ML estimates for materials that may not exist (not first-principles results).

We ran ML-DFT-r2SCAN on the (0001) surface of Hf2NI2 in P-3c1, No. 165 and found that its work function Φ is 3.3 eV. We ran ML-r2SCAN on a learned potential's paths on oxygen vacancy (V_{O}) diffusion in Lu2CuO4 in P4/ncc, No. 130 (ion charge: -2, path: the easiest) and found that its migration energy barrier is 0.7 eV. We ran ML-DFT-r2SCAN on Ga-doped W at 700 K and found that its free energy of solute segregation to grain boundaries is -1.0 eV. We ran ML-DFT-r2SCAN on the (0001) surface of Pa(SO4)2F in P-3m1, No. 164 and found that its IP is 9.0 eV.